These calculated values have been blurred a little, so none is exact

At the approximate DFT-HSE06 level, Ge replacing Ga paired with N replacing O in monoclinic gallium sesquioxide (remark: Ge_Ga–N_O(+5) is lower with its parts further apart; Ge_Ga–N_O(+5) may not be converged; the host may rearrange around Ge_Ga–N_O(+3)) shows a transition level ε(+5/+3) measured from the VBM of 0.3 eV.
At the approximate DFT-HSE06 level, Sc replacing Hf paired with the O vacancy in ferroelectric orthorhombic hafnium(IV) oxide shows a transition level ε(+1/0) measured from the VBM of 4.06 eV.
According to approximate DFT-HSE06, C replacing O paired with the O vacancy in hafnium zirconate [Pc, #7] (ordered alloy) has a pairing energy (positive means attraction) for C_O[-2] + V_O[+2] ⇌ (C_O–V_O)[0] of 1.55 eV.
According to approximate DFT-HSE06, P replacing C paired with O in an interstitial position in 4H-carborundum has a pairing energy (positive means attraction) for Fermi level at the conduction band minimum of 0.69 eV.